Task: estimate the ML-r²SCAN and r²SCAN+rVV10 result for Ag2MgSiTeS3 [#6].
Answer: ε_∞ 5.96

Q: What does ML-hybrid DFT (HSE06) give for Li4Br3F [#31]?
A: The ε_∞ is 2.56.

Q: What does ML-DFT (r2SCAN) give for LiCuAl2S4 [#7]?
A: The ε_∞ is 4.90.

Task: estimate the ML-DFT (r2SCAN) result for BaAg2SiSe3S [#8].
Answer: optical dielectric constant calculated with r2SCAN 6.34

Task: estimate the ML-DFT (r2SCAN) result for BaCdB2O5 [#5].
Answer: ε_∞ 3.06

Q: What does ML-hybrid DFT (HSE06) give for Mg2Zr5O12 [#2]?
A: The ε_∞ is 4.08.

Task: estimate the ML-DFT (r2SCAN) result for BeY2S4 [#62].
Answer: ε_∞ 5.42

Task: estimate the ML-DFT (r2SCAN) result for CaCu2ZrO4 [#57].
Answer: ε_∞ 4.98

Q: What does ML-hybrid DFT (HSE06) give for Sc6TcTe6O23 [#62]?
A: The ε_∞ is 4.29.

Task: estimate the ML-HSEsol result for MgCd3Ge4P8 [#9].
Answer: ε_∞ 9.5

Q: What does ML-DFT (r2SCAN) give for Al2Cd2Sb3Te2S2 [#62]?
A: The optical dielectric constant calculated with r2SCAN is 8.8.

Q: What does ML-hybrid DFT (HSE06) give for Zn4ZrTiO8 [#12]?
A: The ε_∞ is 4.17.

Q: What does ML-DFT (r2SCAN) give for K2Hg3Te4 [#1]?
A: The optical dielectric constant calculated with r2SCAN is 7.53.

Task: estimate the ML-HSE06, on the structure from r²SCAN+rVV10 result for K3Na12Si2GeAs9 [#62].
Answer: high-frequency dielectric constant (HSE06) 6.15

Task: estimate the ML-hybrid DFT (HSE06) result for sodium hexafluorohafnate(IV) (Na2HfF6) [#162].
Answer: ε_∞ 1.95

Task: estimate the ML-hybrid DFT (HSE06) result for ZnAu2O4 [#122].
Answer: ε_∞ 5.62